ML estimates for known or invented materials (not simulated directly):

ML-DFT (r2SCAN) run on GaMgCu2 (#123) finished: T_lum (film thickness 10 nm) = 14 %
ML-r2SCAN+rVV10 run on Rh3BiTe2 (#63) finished: T_lum (film thickness 10 nm) = 29 %
ML-DFT (r2SCAN) run on Al18Ca2Sr3 (#65) finished: T_lum (film thickness 10 nm) = 15 %
ML-DFT (r2SCAN) run on AuLaBN (#8) finished: T_lum (film thickness 10 nm) = 57 %
ML-DFT (r2SCAN) run on Zr7SbAs2 (#139) finished: T_lum (film thickness 10 nm) = 27 %
ML-DFT (r2SCAN) run on In2Au2AgCo2 (#12) finished: T_lum (film thickness 10 nm) = 22 %
ML-r2SCAN+U run on ReCrO4 (#12) finished: T_lum (film thickness 10 nm) = 51 %
ML-DFT (r2SCAN) run on PtMg3 (#166) finished: T_lum (film thickness 10 nm) = 31 %
ML-DFT (r2SCAN) run on Cu2Rh3Mg4 (#229) finished: T_lum (film thickness 10 nm) = 31 %
ML-DFT (r2SCAN) run on La3Zn2In4 (C2/m) finished: T_lum (film thickness 10 nm) = 25 %
ML-DFT (r2SCAN) run on Cu3PtCa2 (#194) finished: T_lum (film thickness 10 nm) = 34 %
ML-DFT (r2SCAN) run on Mn2SiGa (#123) finished: T_lum (film thickness 10 nm) = 22 %